amorphous Te0.36Ge0.33Sb0.31 / ML-r2SCAN+rVV10 (remark: a learned potential made the glass) / volumetric mass density 5.73 g/cm³
Ta2Al3 (Pnma), (100) surface / ML-r2SCAN meta-GGA / surface energy γ 1.97 J/m2
amorphous H0.68Si0.12C0.1Ta0.1 (ρ = 2.273 g/cm³) / ML-r2SCAN+rVV10 (remark: a learned potential made the glass) / Young's modulus E 146 GPa
dysprosium titanium oxide (Dy2TiO5) (Pnma) / ML-HSE06 hybrid DFT / high-frequency relative permittivity 3.90
amorphous Ge0.46Te0.31Se0.23 / ML-r2SCAN meta-GGA (remark: a learned potential made the glass) / low-frequency dielectric constant 25.8
BaLuCuSe2S (Cmcm), Cl on the S site / ML-r2SCAN+rVV10 with HSE06 band edges (remark: further charges may be stable) / E(0/1-) - E_VBM 2.09 eV
tetragonal Ti4O5 (001) on β-Mo2N (101) / ML-r2SCAN+rVV10 (remark: this method failed a lab check) / interfacial work of separation 3.80 J/m2
hexagonal WSe2 (0001) on orthorhombic ZnSiN2 (100), lattice match 2 / ML-r2SCAN+rVV10 (remark: this method failed a lab check) / interfacial work of separation 0.40 J/m2
amorphous Bi0.56Sn0.31Mg0.13Ox / ML-r2SCAN+rVV10 (remark: a learned potential made the glass) / volumetric mass density 7.47 g/cm³
scandium vanadium silicide (Sc2V2Si3) (Cmcm) / ML-r2SCAN meta-GGA / K0 131 GPa
a-SiO2/a-HfO2 interface with Eu–W oxide interlayer (cation ratio 50:50) / ML-r2SCAN meta-GGA (remark: a learned potential made the glass; this method failed a lab check; the HfO2 is largely crystalline) / threshold voltage shift -0.291 V
Bi2S3 (P-3m1), (0001) surface / ML-r2SCAN+rVV10 / surface energy γ 0.12 J/m2
SrSi2S5 (I-42d), neutral Si monovacancy, μ_Si at the Si-rich limit / ML-r2SCAN meta-GGA / formation energy E_f 3.56 eV
Ta6B8Sb8OsW (Pc) / ML-r2SCAN, quasi-harmonic to first order / r2SCAN-calculated average linear thermal expansivity at T = 300 K 6.4 ppm/°C
C4H5N2SCl (Cmcm) / ML-r2SCAN and r2SCAN+rVV10 / high-frequency relative permittivity 3.31
cesium ruthenium oxide (CsRuO2) (P2_1) / ML-r2SCAN meta-GGA / modulus of rigidity 11.7 GPa
AsHfSbO4S (P2_1/c) / ML-r2SCAN+rVV10, averaged at 300 K / ⟨mh*⟩ 1.39 m_0
Sc-Sr compound ScSr6 (P4/mmm) / ML-r2SCAN meta-GGA / modulus of rigidity 7.9 GPa
scandium zirconium nitride (Sc7Zr4N12) (C2/m) / ML-r2SCAN meta-GGA / estimated band gap 0.00 eV
amorphous H42Si21N22Zr15 at 2.153 g/cm³ / ML-r2SCAN+rVV10 (remark: a learned potential made the glass) / Young's modulus E 96 GPa
ZnS1−xTex (x = 0.9375)/InAs heterojunction on a (110) GaSb substrate / ML-HSE06 + SOC (remark: this method failed a lab check) / valence band discontinuity ΔEv (positive if higher in ZnS0.0625Te0.9375) -0.14 eV
SrMn2Al9In5Cu2 (C2/m) / ML-r2SCAN meta-GGA / estimated band gap 0.00 eV
HgInAlS4 (I-4) / ML-r2SCAN+rVV10 / electron effective mass m* 0.252 m_0
BeCdSe2 (P1) / ML-r2SCAN meta-GGA / K0 62 GPa